Estimated by a model fitted to DFT

{"compound": "hafnon (HfSiO4)", "system": "nearest-neighbor pair of a vacant O site and substitutional Lu on the Hf sublattice", "method": "ML-estimated HSE06", "binding energy, neutral complex from neutral partners [eV]": 3.41}
{"compound": "beta-SiC", "system": "S_Si-Se_C complex", "method": "surrogate HSE06", "binding energy of the pair in charge state +4 [eV]": -2.16}
{"compound": "Hf0.5Zr0.5O2 in hafnia's polar orthorhombic form, with Hf and Zr in alternate (001) planes", "system": "P_O-Y_Hf pair", "method": "ML-predicted HSE06", "remark": "shallow levels aren't counted", "transition level above valence band (0/-2) [eV]": 2.89}
{"compound": "bulk hexagonal BN", "system": "one Se atom in place of a host N atom adjacent to Y at a site normally held by B", "method": "ML-estimated HSE06", "binding energy in the neutral charge state [eV]": 1.64}
{"compound": "baddeleyite (ZrO2)", "system": "Li on Zr's site next to Sc on Zr's site", "method": "surrogate HSE06", "remark": "shallow levels aren't counted", "transition level above valence band (-1/-2) [eV]": 1.42}
{"compound": "Si3N4", "system": "Pt atom at an interstitial site in charge state +2, β-phase", "method": "ML-r2SCAN", "activation energy for migration [eV]": 0.71}
{"compound": "zinc-blende ZnSe", "system": "S on Se's site next to Ti on Zn's site", "method": "ML-estimated HSE06", "remark": "shallow levels aren't counted", "+2/+1 ionization level above the VBM [eV]": 0.87}
{"compound": "β-Ga2O3", "system": "complex of S in place of one O atom and a Na interstitial", "method": "ML-estimated HSE06", "remark": "shallow levels aren't counted", "+5/+3 transition level relative to the CBM (downward) [eV]": 3.3}
{"compound": "cubic Y2O3", "system": "Mg on the Y sublattice with the Sc-on-Y substitution as its nearest neighbour", "method": "surrogate HSE06", "binding energy (positive if they attract) (Fermi level at mid-gap) [eV]": 0.08}
{"compound": "α-Al2O3", "system": "+3 state of Br_O bound to a nearest-neighbour O vacancy", "method": "estimated r2SCAN", "long-range migration barrier [eV]": 2.42}
{"compound": "silicon", "system": "complex of an extra O atom between lattice sites and the Mn interstitial at nearest-neighbour separation", "method": "ML-HSE06", "remark": "shallow levels aren't counted", "+2/+1 thermodynamic level below the CBM [eV]": 0.94}
{"compound": "α-quartz SiO2", "system": "1NN complex of the P_Si substitutional defect with Ge at a site normally held by Si", "method": "ML-predicted HSE06", "E_B (neutral) [eV]": 0.66}